Sn3Ru4NbY2 [P-4m2, tetragonal] / ML-r2SCAN / reflectance (650 nm) 50.1 %
Pd5MgTe4 [C2, monoclinic] / ML-r2SCAN / highest plasma frequency 3.34 eV
FeCrO4 [Cmmm, orthorhombic] / ML-r²SCAN+U / magnetisation 0.680 T
Mn3Rh2AuHg2 [Pmm2] / ML-r2SCAN / cohesive energy 3.34 eV/atom
Al9Ga10Mn [P21/m, monoclinic] / ML-r2SCAN / largest atomic moment 2.97 μB
Ir2O4F5 [P1, triclinic] / ML-r²SCAN+rVV10 / predicted band gap with spin-orbit coupling 0.07 eV
PdFeAlSm2 [P4222, tetragonal] / ML-r2SCAN / reflectance (450 nm) 51.7 %
PdZnMn6 [P4/mmm, tetragonal] / ML-r2SCAN / zero point energy 31.0 meV/atom
Ti4Fe2As3 [Amm2] / ML-r2SCAN / states at the Fermi level 0.474 per eV per atom
HgFr2ClBr3 [P21/m, monoclinic] / ML-r²SCAN+rVV10 shifted to the HSE06 gap / Abbe number 21.6
Sn3InCu4 [Pmmm, orthorhombic] / ML-r2SCAN / width of hyperbolic range 0.000 eV
BaNiO3 (barium nickelate) [Cmcm, orthorhombic] / ML-r²SCAN+U / predicted least direct gap slope with log volume 0.36 eV
Cr2CN2S [P-6m2, hexagonal] / ML-r2SCAN / density 3.86 g/cm³
SrB4O7 (strontium tetraborate) [Pmn21, orthorhombic] / ML-r2SCAN / largest shear d 3.14 pC/N
KVO3 [Pbcm] / ML-r²SCAN+rVV10 / density 2.92 g/cm³
Al2Ga8In [P4/mmm, tetragonal] / ML-r2SCAN / daylight through a 10 nm film 9.1 %